# Output of a DFT surrogate for known or invented materials (not simulated directly)

Ca2NiIr3 in R-3m; ML-DFT (r2SCAN); unscreened Drude ħω_p: 3.68 eV